A fitted model's guesses (not simulated directly):

With ML-r2SCAN meta-GGA, we obtain for C65B26Zr9 glass (remark: a learned potential made the glass) an energy of formation ΔEf of 0.1 eV per atom.
With ML-r2SCAN meta-GGA, we obtain for amorphous Co54Cr33Si13 (remark: a learned potential made the glass) an energy of formation ΔEf of 0.1 eV per atom.
With ML-r2SCAN meta-GGA, we obtain for Al40Fe32Zr17Ta11 glass (remark: a learned potential made the glass) an energy of formation ΔEf of -0.1 eV per atom.
Calculations on WO3-GeO2 glass (molar ratio 57:43) with ML-r²SCAN+rVV10 (remark: a learned potential made the glass) yield an energy of formation ΔEf of -2.0 eV per atom.
Calculations on Se45Sn28Ge27 glass with ML-r²SCAN+rVV10 (remark: a learned potential made the glass) yield an energy of formation ΔEf of -0.2 eV per atom.
Calculations on Si55W45 glass with ML-r2SCAN meta-GGA (remark: a learned potential made the glass) yield an energy of formation ΔEf of 0.1 eV per atom.
Calculations on SiO2-Al2O3-B2O3-BaO glass (molar ratio 72.9:11.8:5.9:9.4) with ML-r²SCAN+rVV10 (remark: a learned potential made the glass) yield an energy of formation ΔEf of -3.0 eV per atom.
Calculations on In67P33 glass with ML-r²SCAN+rVV10 (remark: a learned potential made the glass) yield an energy of formation ΔEf of -0.1 eV per atom.
With ML-r²SCAN+rVV10, we obtain for Ge41Te31Se23Sb5 glass (remark: a learned potential made the glass) an energy of formation ΔEf of 0.0 eV per atom.
Calculations on ZnO-SnO2-Nb2O5 glass (molar ratio 61.4:32.8:5.8) with ML-r²SCAN+rVV10 (remark: a learned potential made the glass) yield an energy of formation ΔEf of -1.8 eV per atom.
Calculations on SiO2-CaO-Al2O3 glass (molar ratio 84.2:10.5:5.3) with ML-r²SCAN+rVV10 (remark: a learned potential made the glass) yield an energy of formation ΔEf of -3.0 eV per atom.
With ML-r²SCAN+rVV10, we obtain for SiO2-ZrO2 glass (26 mol% ZrO2, balance SiO2) (remark: a learned potential made the glass) an energy of formation ΔEf of -3.1 eV per atom.